ML-DFT-r2SCAN predicts that Ca2Zr3O8 (C2/m) has a bulk-to-shear modulus ratio of 2.3.
ML-DFT-r2SCAN predicts that Ta2Th3Au12 (Pbcn, orthorhombic) has a bulk-to-shear modulus ratio of 3.7.
ML-DFT-r2SCAN gives Ca3Au2In4 (C2/m, monoclinic) a bulk-to-shear modulus ratio of 1.8.
ML-r2SCAN+rVV10 gives ZnN4H8Cl2 (C2/m) a bulk-to-shear modulus ratio of 2.0.
ML-DFT-r2SCAN predicts that Sr6Mg11F34 (P-1, triclinic) has a bulk-to-shear modulus ratio of 1.9.
ML-r2SCAN+U gives TaNbMo2O8 (Cmmm) a bulk-to-shear modulus ratio of 2.5.
ML-DFT-r2SCAN predicts that La3Nb (P63/mmc) has a bulk-to-shear modulus ratio of 2.6.
ML-DFT-r2SCAN predicts that AgAuTh2O4 (P-6m2) has a bulk-to-shear modulus ratio of 4.5.
ML-DFT-r2SCAN gives Ti6Ga2P (P-62m, hexagonal) a bulk-to-shear modulus ratio of 1.7.
ML-DFT-r2SCAN predicts that Zr2VPd3 (Amm2, orthorhombic) has a bulk-to-shear modulus ratio of 3.0.
ML-DFT-r2SCAN gives YNiRhSi2 (I-4m2, tetragonal) a bulk-to-shear modulus ratio of 1.9.
ML-DFT-r2SCAN predicts that BaZn6Ge2 (P4/mmm, tetragonal) has a bulk-to-shear modulus ratio of 2.2.
ML-DFT-r2SCAN predicts that PdSnAs2 (C2/m) has a bulk-to-shear modulus ratio of 2.3.
ML-DFT-r2SCAN predicts that Sr2Zn4Si3Bi (Imm2) has a bulk-to-shear modulus ratio of 2.0.
ML-r2SCAN+U predicts that P9O17 (P-43m, cubic) has a bulk-to-shear modulus ratio of 1.8.
ML-DFT-r2SCAN predicts that CaNi2Ir (R-3m, rhombohedral) has a bulk-to-shear modulus ratio of 2.4.
ML-DFT-r2SCAN predicts that SrZn2In2Cu2O (R-3m, rhombohedral) has a bulk-to-shear modulus ratio of 2.1.
ML-DFT-r2SCAN predicts that Al2RhPd (P4/mmm, tetragonal) has a bulk-to-shear modulus ratio of 2.6.
ML-r2SCAN+U predicts that NaMn2FeO6 (C2/m, monoclinic) has a bulk-to-shear modulus ratio of 1.7.
ML-DFT-r2SCAN predicts that AgBiZrS4 (Imma, orthorhombic) has a bulk-to-shear modulus ratio of 3.1.
ML-r2SCAN+U gives ScInNb2O8 (P-3m1, trigonal) a bulk-to-shear modulus ratio of 3.5.
ML-DFT-r2SCAN gives La2Nb2O5 (C2/m) a bulk-to-shear modulus ratio of 2.2.
ML-DFT-r2SCAN predicts that Li2SrHfF8 (I-4, tetragonal) has a bulk-to-shear modulus ratio of 2.5.
ML-DFT-r2SCAN predicts that AuPd2S3 (P-3m1) has a bulk-to-shear modulus ratio of 3.2.